# Estimates from a network trained on simulations for possibly hypothetical materials (not calculations)

With ML-HSE06+SOC, we obtain for the ZnSe1−xTex (x = 0.625)/AlAs1−xSbx (x = 0.3125) interface, (001) orientation, at the in-plane lattice constant of Al0.1875Ga0.8125Sb (remark: this method failed a lab check) a conduction band step from ZnSe0.375Te0.625 to AlAs0.6875Sb0.3125 of -0.09 eV.
Calculations on HfIrAl (space group P-62m) with ML-r2SCAN yield a bulk modulus B of 188 GPa.
With ML-r2SCAN, we obtain for Ti4BeCdO8 (space group P212121) an isotopically pure average lattice thermal conductivity at 300 K (r2SCAN, BTE) of 5.0 W m⁻¹ K⁻¹.
Calculations on Rb3NaIn4O8 (space group P212121) with ML-r2SCAN+rVV10 yield an isotopically pure average lattice thermal conductivity at 300 K (r2SCAN, BTE) of 1.39 W m⁻¹ K⁻¹.
Calculations on orthorhombic Y4C5 (010) on cubic SrTiO3 (110) with ML-r2SCAN+rVV10 (remark: this method failed a lab check) yield a separation work of 1.93 J/m^2.
With ML-HSE06+SOC, we obtain for the Si1−xGex (x = 0.28125)/Hg0.25Zn0.75S0.5Te0.5 interface, (110) orientation, at the in-plane lattice constant of AlAs0.75P0.25 (remark: this method failed a lab check) a valence band step from Hg0.25Zn0.75S0.5Te0.5 to Si0.71875Ge0.28125 of 0.24 eV.
With ML-r2SCAN+rVV10, we obtain for SiO2 (001) (P41212) on monoclinic Ta2O5 (100) (remark: this method failed a lab check) a separation work of 2.69 J/m^2.
Calculations on the (20-1) surface of Ag2Cu2ZrTe4 (space group C2/m) with ML-r2SCAN yield a surface energy σ of 0.20 J/m^2.
With ML-r2SCAN+U, we obtain for orthorhombic calcium manganate a mean linear CTE at 300 K of 8.2 ×10⁻⁶ K⁻¹.
Calculations on a dilute P solute in Nb (space group Im-3m) with ML-r2SCAN yield a dissolution energy from the elemental solute of -1.41 eV.
With ML-r2SCAN+rVV10, we obtain for FrRbKAuV3Sn (space group Pc) an estimated bandgap energy of 0.00 eV.
With ML-HSE06+SOC, we obtain for In0.0625Al0.9375As0.3125P0.6875/In0.0625Ga0.9375As on GaAs(001) (remark: this method failed a lab check) a conduction band step from In0.0625Al0.9375As0.3125P0.6875 to In0.0625Ga0.9375As of 0.07 eV.
Calculations on langasite-type barium tantalum gallium silicate with ML-r2SCAN yield an optical permittivity ε_opt of 3.32.
With ML-HSE06+SOC, we obtain for the In0.1875Al0.8125As0.125P0.875/AlAs1−xPx (x = 0.1875) interface, (001) orientation, at the in-plane lattice constant of GaAs (remark: this method failed a lab check) a valence band step from AlAs0.8125P0.1875 to In0.1875Al0.8125As0.125P0.875 of -0.17 eV.
Calculations on the (1 1 2) surface of strontium tungsten oxide (SrWO4) (space group I41/a) (from the bulk band edges) with ML-HSE06 yield an ionization energy of 8.48 eV.
With ML-r2SCAN+U, we obtain for BiCu2InO6 (space group R3) a m_h* of 3.9 m0.
With ML-r2SCAN, we obtain for PaOCl2 (space group Pbam) (remark: without LO-TO splitting) a highest-frequency Γ mode without LO–TO splitting of 531 cm⁻¹.
With ML-r2SCAN, we obtain for TaCo4Rh (space group F-43m) a modulus of elasticity in shear of 94 GPa.
With ML-r2SCAN, we obtain for the (5 1 1) surface of Y4PtPd (space group F-43m) a surface energy σ of 1.20 J/m^2.
With ML-r2SCAN, we obtain for Ca2Pt3CdB4 (space group P-4m2) an estimated bandgap energy of 0.00 eV.
With ML-r2SCAN+rVV10, we obtain for ordered Sc0.8Al0.2N (space group Pmm2) a modulus of elasticity in shear of 141 GPa.
Calculations on amorphous In69Zr31 with ML-r2SCAN (remark: a learned potential made the glass) yield a formation energy relative to the pure elements of -0.10 eV per atom.
With ML-r2SCAN, we obtain for ThGeO (space group Cmcm) an estimated bandgap energy of 0.00 eV.
Calculations on RhPtInSb (space group C2/m) with ML-r2SCAN+rVV10 yield an estimated bandgap energy of 0.00 eV.